Surrogate-model predictions

ML-predicted r2SCAN+rVV10 predicts that Fe3Al2Si4(021)/NdCd(110) has a W_sep of 2.64 J/m^2.
ML-predicted r2SCAN+rVV10 predicts that Pm(0001)/hexagonal GaN(0001)A (remark: this method failed a lab check: work of separation) has a W_sep of 3.82 J/m^2.
ML-predicted r2SCAN+rVV10 gives P6/mmm SrAg5(10-10) on Immm K2PtS2(011) (remark: this method failed a lab check: work of separation) a W_sep of 0.85 J/m^2.
ML-predicted r2SCAN+rVV10 predicts that Pm-3m HoTl(100) on Fm-3m LaMg3(111) has a W_sep of 2.13 J/m^2.
ML-predicted r2SCAN+rVV10 gives RuO2(110)/Dy2O2Te(101) (remark: this method failed a lab check: work of separation) a W_sep of 1.83 J/m^2.
ML-predicted r2SCAN+rVV10 gives Pt2Si(101)/TaSe3(10-1) a W_sep of 0.71 J/m^2.
ML-predicted r2SCAN+rVV10 gives Pm-3m HoHg(110) on I41/a SrZnF4(001) (remark: this method failed a lab check: work of separation) a W_sep of 1.49 J/m^2.
ML-predicted r2SCAN+rVV10 gives Sc(0001) deposited on V-terminated V2AlC(0001) (211 MAX structure) (remark: this method has passed no lab check, and failed one on pairs that react) a W_sep of 3.92 J/m^2.